At the ML-HSE06 + SOC level, the Al0.375Ga0.625As0.4375Sb0.5625/AlAs0.3125Sb0.6875 heterojunction on a (001) GaAs substrate (remark: this method failed a lab check) shows an electron barrier from the first layer into the second of -0.3 eV.

At the ML-HSE06 + SOC level, the In0.5Ga0.5P/Si heterojunction on a (110) GaAs substrate (remark: this method failed a lab check) shows a hole barrier from the first layer into the second of -0.3 eV.

According to an ML model of the study of a defect (r²SCAN, against HSE06's band edges), Hg_As in Al2As7 in C2/m (remark: further charges may be stable) has a defect's formation energy in mid-gap, under the growth that favours it of 1.1 eV.

At the ML-r2SCAN level, YCo2Cu in Fm-3m shows a plasma frequency of 3.8 eV.

At the ML-HSE06 + SOC level, the Al0.0625Ga0.9375P/In0.375Ga0.625P heterojunction on a (001) GaAs substrate (remark: this method failed a lab check) shows an electron barrier from the first layer into the second of 0.2 eV.

According to ML-r2SCAN, amorphous Co84B10Y6 alloy (remark: a learned potential made the glass; the modulus is about 15% above a fully relaxed glass's) has a Young's modulus of 139 GPa.

According to an ML model of a learned potential, a-Si0.6Sr0.4O1.44N0.11 has a density of 3.3 g/cm³.

According to ML-r2SCAN, Na3InV2O8 in R-3 has a predicted band gap of 3.9 eV.

At the ML-r2SCAN level, La on amorphous ZrO2 (remark: a learned potential made the glass) shows a unrelaxed work of separation of 3.9 J/m².

According to ML-r2SCAN, Tl2CdGeS4 in I-42m has a hole mass of 0.6 m_e.

At the ML-r2SCAN level, the (11-21) surface of SmAu2Zn3 in P6/mmm shows a surface energy of 1.2 J/m².

According to ML-HSE06 + SOC, the In0.5Al0.5P/Hg0.125Zn0.6875Cd0.0625Mg0.125S0.9375Se0.0625 heterojunction on a (110) GaAs substrate (remark: this method failed a lab check) has a hole barrier from the first layer into the second of 0.7 eV.

According to ML-LDA, the (11-20) surface of YAs in R3m has a surface energy of 1.3 J/m².

According to ML-r2SCAN, Zr6PTe2 in P-62m has an energy of formation of -0.9 eV per atom.

At the ML-HSE06 + SOC level, the In0.3125Al0.6875As0.5625P0.4375/GaAs heterojunction on a (110) Ge substrate (remark: this method failed a lab check) shows a hole barrier from the first layer into the second of -0.5 eV.

At the ML-r2SCAN level, Cu2MnTe2 in P-3m1 shows a predicted band gap of 0.7 eV.

At the ML-r²SCAN+rVV10 level, CdBrF(001) in P4/nmm shows an ionization potential of 7.6 eV.

At the ML-r2SCAN level, Sc2Mn3FePC3 in P-4m2 shows a predicted band gap of 0.0 eV.

According to ML-r2SCAN, Ba5SiS4 in Fmmm (remark: without LO-TO splitting) has a top optical phonon of 278 cm⁻¹.

At the ML-r²SCAN+rVV10 level, hexagonal Si3N4(10-10) with a cubic TmAu(110) overlayer, fit 2 (remark: this method failed a lab check) shows a work of separation of 3.0 J/m².

According to ML-r2SCAN, Ta3Fe2Ge2Si(010) in Cmcm has a surface energy of 1.9 J/m².

At the ML-r²SCAN+rVV10 level, amorphous Nb94Co6 oxide (remark: a learned potential made the glass) shows a formation energy of -2.8 eV/atom.

At the ML-r²SCAN+rVV10 with HSE06 band edges level, monolayer PbI2 on TiN(110) (remark: this method failed a lab check) shows an electron barrier of 0.6 eV.

At the ML-r²SCAN+rVV10 level, tetragonal Sr2TiO4(001) with a β′-NbRu(101) overlayer (remark: this method failed a lab check) shows a work of separation of 1.7 J/m².

According to ML-r²SCAN+rVV10, layered LiNbO2(0001) with an α-Al(110) overlayer (remark: this method failed a lab check) has a work of separation of 0.7 J/m².

At the ML-r2SCAN level, a-Hf0.47B0.44Ti0.09O0.71N0.71 (remark: a learned potential made the glass) shows a static dielectric constant of 17.

At the ML-r²SCAN+rVV10 with HSE06 band edges level, ML WSe2 contacted by Ru(11-20) (remark: this method failed a lab check) shows an electron barrier of 0.9 eV.

At the ML-r²SCAN+rVV10 level, H and U on each other's sites in CsUH2Cl8 in P-1 (charge: 0) shows an energy to exchange two nearby atoms of 2.8 eV.

At the ML-r²SCAN+rVV10 with HSE06 band edges level, ML GeSe contacted by Ni(100) (remark: this method failed a lab check) shows an electron barrier of 0.8 eV.

At the ML-r²SCAN+rVV10 level, Re(0001) deposited on Ti-terminated Ti2AlC(0001) (211 MAX structure) (remark: this method failed a lab check) shows a work of separation of 5.5 J/m².

According to ML-r²SCAN+rVV10, Cu4BeBi3(112) in P4/mmm has a surface energy of 0.5 J/m².

According to ML-r2SCAN, Sc2Sn4GeO13 in Cm has a bulk modulus of 191 GPa.